Surrogate-model predictions

Q: What does estimated r2SCAN+rVV10 give for Fd-3m MgCu2(100) on P6/mmm NbAu2(10-10)?
A: The ideal work of separation is 3.5 J/m2.

Task: estimate the estimated r2SCAN+rVV10 result for an Au(111)/ZnF₂(100) stack (remark: this method has passed no lab check, and failed one on pairs that react).
Answer: ideal work of separation 0.4 J/m2

Task: estimate the estimated r2SCAN+rVV10 result for a cubic NaF(100)/chalcopyrite-type ZnSnSb₂(100) junction.
Answer: ideal work of separation 0.2 J/m2

Task: estimate the estimated r2SCAN+rVV10 result for a cubic GaSb(111)A/hexagonal WS₂(0001) junction.
Answer: ideal work of separation 0.3 J/m2

Task: estimate the estimated r2SCAN+rVV10 result for a body-centered cubic V(111)/hexagonal ZnS(101̄0) [4H polytype] junction (remark: this method failed a lab check: work of separation).
Answer: ideal work of separation 2.5 J/m2

Q: What does estimated r2SCAN+rVV10 give for a cubic PdCu₃(110)/tetragonal Ta₅Ge₃(110) junction?
A: The ideal work of separation is 4.4 J/m2.

Task: estimate the estimated r2SCAN+rVV10 result for Pm-3m LaCd(111) on Pm-3m HoTl(110).
Answer: ideal work of separation 1.8 J/m2

Q: What does estimated r2SCAN+rVV10 give for a hexagonal Hf(101̄1)/orthorhombic Sr₂SnS₄(010) junction (remark: this method failed a lab check: work of separation)?
A: The ideal work of separation is 2.4 J/m2.

Task: estimate the estimated r2SCAN+rVV10 result for an orthorhombic Ir₃Si₄(100)/tetragonal BaSrTi₂O₆(110) [perovskite (100)] junction (remark: this method failed a lab check: work of separation).
Answer: ideal work of separation 1.9 J/m2

Q: What does estimated r2SCAN+rVV10 give for Pm-3m LaMg(100) on P63/mmc Ti2InN(0001)?
A: The ideal work of separation is 2.4 J/m2.

Q: What does estimated r2SCAN+rVV10 give for a cubic Bi₂Sn₂O₇(110)/cubic CsBr(110) junction?
A: The ideal work of separation is 0.4 J/m2.

Q: What does estimated r2SCAN+rVV10 give for Fm-3m Co2FeGa(111) on Im-3m W(111)?
A: The ideal work of separation is 5.9 J/m2.

Q: What does estimated r2SCAN+rVV10 give for a cubic TbHg(110)/trigonal Sc₂C(0001) junction?
A: The ideal work of separation is 2.2 J/m2.

Task: estimate the estimated r2SCAN+rVV10 result for a TiN(001)/TiSi(001) stack (remark: this method has passed no lab check, and failed one on pairs that react).
Answer: ideal work of separation 2.1 J/m2

Q: What does estimated r2SCAN+rVV10 give for a FeB-type ZrGe(110)/tetragonal TiGa₃(001) junction?
A: The ideal work of separation is 2.5 J/m2.

Q: What does estimated r2SCAN+rVV10 give for C2/m Sr2Ru3O10(100) on P63/mmc TaS2(0001)?
A: The ideal work of separation is 0.5 J/m2.

Q: What does estimated r2SCAN+rVV10 give for an orthorhombic Y₃Ge₄(001)/face-centered cubic Pt(111) junction?
A: The ideal work of separation is 3.9 J/m2.

Q: What does estimated r2SCAN+rVV10 give for a tetragonal NbAs(001)/tetragonal VNi₃(001) junction?
A: The ideal work of separation is 5 J/m2.